Formula  Space group  Case  Functional  Result
Al2Ir2Sr  P4/nmm  (102)-oriented surface  ML-r2SCAN meta-GGA  electron work function 3.65 eV
ZnFe  Pm-3m  (111)-oriented surface  ML-r²SCAN+rVV10  electron work function 4.31 eV
SrGeI4  C2/m  -  ML-r²SCAN and r²SCAN+rVV10  ε_inf 5.00
NaSi  P-43n  -  ML-r2SCAN meta-GGA  estimated bandgap energy 1.49 eV